## SrAl2Sb2O7 in R32, #155, point defect Si_Al, in the growth that favours it most
ML-r2SCAN with HSE06 band edges results
remark: further charges may be stable
formation energy for E_F in the middle of the band gap: 0.3 eV

## HfS2 (hafnium disulfide) in P6_3/mmc, #194, point defect In_i, in the growth that favours it most
ML-r2SCAN+rVV10 with HSE06 band edges results
remark: further charges may be stable
formation energy for E_F in the middle of the band gap: -0.2 eV